These calculated values have been blurred a little, so none is exact

Crystal; Space group; System; Method; Remark; Result
IGZO; P2/m, monoclinic; Al substitutional on Zn neighboring an Al substitutional on Zn, alloy with ordered site occupancy; approximate DFT-HSE06; -; binding energy Eb (neutral defects, positive = bound) -0.3 eV
sphalerite zinc selenide; -; H interstitial defect neighboring the Zn vacancy; approximate DFT-HSE06; -; binding energy Eb ((V(Zn)-H(i))′ from V(Zn)′′ + H(i)•, positive = bound) 1.44 eV
zircon-type ZrSiO4; -; diffusion of O-site F via O vacancies, q = +1; approximate DFT-r2SCAN; At the highest saddle the closed shell isn't the lowest electronic state; three-dimensional migration energy 4.05 eV
C; Fd-3m; Al on C's site next to B on C's site; approximate DFT-HSE06; -; binding energy Eb (Fermi level at the conduction band minimum, positive = bound) -2.96 eV
4H-silicon carbide; -; Sb(i) migration, q = +3; approximate DFT-HSE06; -; migration barrier within the (0 0 1) plane 4.14 eV
wurtzite gallium nitride; -; Sc substitutional on Ga neighboring a Mn substitutional on Ga; approximate DFT-HSE06; -; binding energy Eb ((Mn(Ga)-Sc(Ga))× from Mn(Ga)× + Sc(Ga)×, positive = bound) -0.42 eV
ordered ferroelectric Hf0.5Zr0.5O2; -; Ga(i) migration, q = +1; approximate DFT-r2SCAN; -; migration barrier along [1 0 0] 1.77 eV
β-silicon nitride; -; O interstitial defect neighboring a Ge substitutional on Si; approximate DFT-HSE06; "the host may rearrange around Ge_Si–O_i(-2); the host may rearrange around O_i(-2)"; binding energy Eb ((Ge(Si)-O(i))′′ from Ge(Si)× + O(i)′′, positive = bound) 0.2 eV
diamond cubic silicon; -; Ni interstitial defect neighboring a substitutional Sn dopant; approximate DFT-HSE06; Sn_Si–Ni_i(0) is lower with its parts further apart; binding energy Eb (neutral defects, positive = bound) -0.13 eV
calcium fluoride; Fm-3m, cubic; Na substitutional on Ca; approximate DFT-HSE06; -; E_CBM - E(0/−) 8.19 eV
zinc-blende ZnS; F-43m; vacancy of S next to a vacancy of Zn; approximate DFT-HSE06; -; binding energy Eb (Fermi level in the middle of the gap, positive = bound) 2.62 eV
baddeleyite (zirconia); -; F substitutional on O neighboring a F substitutional on O; approximate DFT-HSE06; -; E(2+/+) - E_VBM 4.52 eV
monoclinic hafnium oxide; -; S substitutional on O neighboring a La substitutional on Hf; approximate DFT-HSE06; "the host may rearrange around La_Hf–S_O(+3); a level of La_Hf–S_O may be missing"; E(3+/+) - E_VBM 1.25 eV
wurtzite aluminum nitride; -; Zr substitutional on Al neighboring a Sc substitutional on Al; approximate DFT-HSE06; -; binding energy Eb ((Sc(Al)-Zr(Al))• from Sc(Al)× + Zr(Al)•, positive = bound) -0.08 eV
monoclinic gallium oxide; -; Mg substitutional on Ga neighboring a Fe substitutional on Ga; approximate DFT-HSE06; -; E(0/−) - E_VBM 1.41 eV
TaC; Fm-3m; Si migration by the vacancy mechanism, rock-salt, on Ta's site, paired with a vacancy of Ta; approximate DFT-r2SCAN; The lowest form has the vacancy as far from the guest as the definition allows, so they may repel, and be kept together only by the definition; three-dimensional migration energy 4.21 eV
wurtzite beryllium oxide; -; H(i) migration, q = +1; approximate DFT-r2SCAN; -; migration barrier within the (0 0 1) plane 0.73 eV
cubic yttrium oxide; Ia-3, cubic; O vacancy neighboring a F substitutional on O; approximate DFT-HSE06; -; binding energy Eb ((F(O)-V(O))• from F(O)• + V(O)×, positive = bound) 0.56 eV
zinc-blende gallium arsenide; -; Ga antisite on the As site neighboring a Be substitutional on Ga; approximate DFT-HSE06; -; E(+/0) - E_VBM 0.3 eV
α-quartz silica; -; Na interstitial defect neighboring a N substitutional on O; approximate DFT-HSE06; -; binding energy Eb (neutral defects, positive = bound) 5.23 eV
corundum alumina; -; As(i) migration, q = +5; approximate DFT-r2SCAN; r2SCAN's barrier changed by +0.56 eV from the smaller supercell to the larger, so it may not be converged in the cell's size; three-dimensional migration energy 4.37 eV
bixbyite In2O3; Ia-3; Mg on In's site next to Zn on In's site; approximate DFT-HSE06; -; binding energy Eb ((Mg(In)-Zn(In))× from Mg(In)× + Zn(In)×, positive = bound) 1.69 eV
h-BN; P63/mmc; Mg on B's site next to a vacancy of N; approximate DFT-HSE06; -; binding energy Eb ((Mg(B)-V(N))× from Mg(B)′ + V(N)•, positive = bound) 4.71 eV
rutile germanium dioxide; -; diffusion of O-site F via O vacancies, q = +3; approximate DFT-r2SCAN; The guest and the vacancy have formal charges of one sign, so they may repel, and be kept together only by the definition; migration barrier along [0 0 1] 1.48 eV